Neural-network predictions for real and hypothetical materials:

With ML-r2SCAN+rVV10, we obtain for PtGe(001) [Pnma]/TaTe2(20-1) [C2/m] (remark: this method failed a lab check) a work of separation of 0.70 J/m^2.
With ML-r2SCAN+rVV10, we obtain for CdS(100) [F-43m]/BaB2Se6(001) [Cmce] (remark: this method failed a lab check) a work of separation of 0.33 J/m^2.
Calculations on B6O(01-12) [R-3m]/SrO(100) [Fm-3m] with ML-r2SCAN+rVV10 (remark: this method failed a lab check) yield a work of separation of 1.68 J/m^2.
With ML-r2SCAN+rVV10, we obtain for Ta2N(10-10) [P-31m]/InNbO4(010) [P2/c] (remark: this method failed a lab check) a work of separation of 3.03 J/m^2.
Calculations on Fm-3m SrO(100) on Cmcm ZrTe5(010) with ML-r2SCAN+rVV10 (remark: this method failed a lab check) yield a work of separation of 0.32 J/m^2.
Calculations on WC(10-11) [P-6m2]/CeO2(110) [Fm-3m] with ML-r2SCAN+rVV10 (remark: this method failed a lab check) yield a work of separation of 2.91 J/m^2.
Calculations on I-4 Zr3Te(100) on Pm-3m HfRh3(111) with ML-r2SCAN+rVV10 (remark: this method failed a lab check) yield a work of separation of 3.95 J/m^2.
With ML-r2SCAN+rVV10, we obtain for Sr(0001) [P6_3/mmc]/Ir(100) [Fm-3m] (remark: this method failed a lab check) a work of separation of 3.38 J/m^2.